Properties predicted by machine learning for known or invented materials (not simulated directly).

[ML-hybrid DFT (HSE06)] Sr7GeN6 (#60), La_{Sr} (remark: further charges may be stable): (+/0) defect level above the top of the valence band = 2.2 eV
[ML-hybrid DFT (HSE06)] ordered Mg0.75Hg0.25O (#65), F_{O} (remark: further charges may be stable): (+/0) defect level above the top of the valence band = 2.1 eV
[ML-r2SCAN with HSE06 band edges] Sc6MoO12 (R-3), Mo vacancy (remark: further charges may be stable): (+/0) defect level above the top of the valence band = 1.5 eV
[ML-r2SCAN with HSE06 band edges] CuZn2InS4 (I-42m), Dy on Cu's site (remark: further charges may be stable; 4f levels left out): (+/0) defect level above the top of the valence band = 1.8 eV
[ML-r2SCAN+rVV10 with HSE06 band edges] AgAsSe (Pnna), Ag vacancy (remark: further charges may be stable): (+/0) defect level above the top of the valence band = 0.0 eV
[ML-r2SCAN+rVV10 with HSE06 band edges] NpI2Br (#12), Al_{Np} (remark: further charges may be stable): (+/0) defect level above the top of the valence band = 0.9 eV
[ML-r2SCAN+rVV10 with HSE06 band edges] NaSbSeS (#9), S_{Se} (remark: further charges may be stable): (+/0) defect level above the top of the valence band = 0.0 eV
[ML-DD-RSH-CAM] RbCu2VTe4 (Ama2), Mg on Cu's site (remark: further charges may be stable): (+/0) defect level above the top of the valence band = 0.3 eV
[ML-hybrid DFT (HSE06)] potassium aluminum arsenide K3Al2As3 (#11), Ge_{As} (remark: further charges may be stable): (+/0) defect level above the top of the valence band = 0.2 eV
[ML-r2SCAN with HSE06 band edges] tetragonal ErPO4, F_{O} (remark: further charges may be stable; 4f levels left out): (+/0) defect level above the top of the valence band = 4.8 eV
[ML-r2SCAN with HSE06 band edges] SrGeN2 (#122), N_{i} (remark: further charges may be stable): (+/0) defect level above the top of the valence band = 1.2 eV
[ML-r2SCAN with HSE06 band edges] barium manganese oxide BaMnO2 (#33), Ba_{i} (remark: further charges may be stable): (+/0) defect level above the top of the valence band = 2.9 eV